Approximate values from a learned model.

formula & functional & remark & result \\
\hline
Sr0.5Ca0.5HfO3–KNb0.25Sb0.75O3 heterointerface, pseudomorphic on SrTiO3(001) & an ML model of a dielectric-dependent hybrid+SOC & this method failed a lab check & conduction band offset Ec(KNb0.25Sb0.75O3) − Ec(Sr0.5Ca0.5HfO3) -3.32 eV \\
PbSnO3/LaIn0.25Lu0.75O3 on BaHf0.75Sn0.25O3(001) & an ML model of a dielectric-dependent hybrid+SOC & this method failed a lab check & conduction band offset Ec(LaIn0.25Lu0.75O3) − Ec(PbSnO3) 2.92 eV \\
K0.5Ag0.5TaO3–AgSbO3 heterointerface, pseudomorphic on NaTa0.75Nb0.25O3(001) & an ML model of a dielectric-dependent hybrid+SOC & this method failed a lab check & conduction band offset Ec(AgSbO3) − Ec(K0.5Ag0.5TaO3) -2.10 eV \\
Sr0.5Ca0.5Zr0.75Hf0.25O3/LaScO3 on KTa0.5Nb0.5O3(001) & an ML model of a dielectric-dependent hybrid+SOC & this method failed a lab check & conduction band offset Ec(LaScO3) − Ec(Sr0.5Ca0.5Zr0.75Hf0.25O3) 0.71 eV \\
β-Al0.75In0.25GaO3–β-Al0.5Ga1.5O3 heterointerface, pseudomorphic on β-Al0.25Ga1.75O3(010) & an ML model of a dielectric-dependent hybrid+SOC & this method failed a lab check & conduction band offset Ec(β-Al0.5Ga1.5O3) − Ec(β-Al0.75In0.25GaO3) -0.02 eV \\
PbHfO3–PbZr0.75Sn0.25O3 heterointerface, pseudomorphic on LaInO3(001) & an ML model of a dielectric-dependent hybrid+SOC & this method failed a lab check & conduction band offset Ec(PbZr0.75Sn0.25O3) − Ec(PbHfO3) -0.08 eV \\
AgNbO3–CaSn0.5Ge0.5O3 heterointerface, pseudomorphic on SrTiO3(001) & an ML model of a dielectric-dependent hybrid+SOC & this method failed a lab check & conduction band offset Ec(CaSn0.5Ge0.5O3) − Ec(AgNbO3) 1.08 eV \\
BaGeO3–Ba0.5Sr0.5TiO3 heterointerface, pseudomorphic on PbSn0.5Ti0.5O3(001) & an ML model of a dielectric-dependent hybrid+SOC & this method failed a lab check & conduction band offset Ec(Ba0.5Sr0.5TiO3) − Ec(BaGeO3) 1.58 eV \\
BiScO3–LaAl0.25Sc0.75O3 heterointerface, pseudomorphic on PbSnO3(001) & an ML model of a dielectric-dependent hybrid+SOC & this method failed a lab check & conduction band offset Ec(LaAl0.25Sc0.75O3) − Ec(BiScO3) 1.91 eV \\
β-Al1.25In0.25Ga0.5O3–β-Al0.75Ga1.25O3 heterointerface, pseudomorphic on β-Al1.5In0.5O3(−201) & an ML model of a dielectric-dependent hybrid+SOC & this method failed a lab check & conduction band offset Ec(β-Al0.75Ga1.25O3) − Ec(β-Al1.25In0.25Ga0.5O3) -0.22 eV \\
KNbO3–Na0.5Ag0.5SbO3 heterointerface, pseudomorphic on SrTiO3(001) & an ML model of a dielectric-dependent hybrid+SOC & this method failed a lab check & conduction band offset Ec(Na0.5Ag0.5SbO3) − Ec(KNbO3) -0.90 eV \\
PbHfO3–BaTiO3 heterointerface, pseudomorphic on KTaO3(001) & an ML model of a dielectric-dependent hybrid+SOC & this method failed a lab check & conduction band offset Ec(BaTiO3) − Ec(PbHfO3) -0.37 eV \\
Ba0.5Sr0.5HfO3–LaIn0.5Lu0.5O3 heterointerface, pseudomorphic on KSbO3(001) & an ML model of a dielectric-dependent hybrid+SOC & this method failed a lab check & conduction band offset Ec(LaIn0.5Lu0.5O3) − Ec(Ba0.5Sr0.5HfO3) 0.82 eV \\
CaTiO3–CaZr0.5Ti0.5O3 heterointerface, pseudomorphic on NdScO3(001) & an ML model of a dielectric-dependent hybrid+SOC & this method failed a lab check & conduction band offset Ec(CaZr0.5Ti0.5O3) − Ec(CaTiO3) 0.61 eV \\
La0.5Y0.5ScO3–NaSbO3 heterointerface, pseudomorphic on Ba0.5Ca0.5TiO3(001) & an ML model of a dielectric-dependent hybrid+SOC & this method failed a lab check & conduction band offset Ec(NaSbO3) − Ec(La0.5Y0.5ScO3) -3.83 eV \\
Ba0.5Pb0.5ZrO3–Ba0.5Pb0.5Zr0.75Ge0.25O3 heterointerface, pseudomorphic on SrSnO3(001) & an ML model of a dielectric-dependent hybrid+SOC & this method failed a lab check & conduction band offset Ec(Ba0.5Pb0.5Zr0.75Ge0.25O3) − Ec(Ba0.5Pb0.5ZrO3) 0.10 eV \\